- Y4Ir3Au [P4/mmm], neutral V_Au, Au-rich regime: ML-DFT (r2SCAN) formation energy E_f 1.21 eV
- Cs2Ca2Zn2IF9 [R32], neutral V_F, F-rich regime: ML-DFT (r2SCAN) formation energy E_f 5.97 eV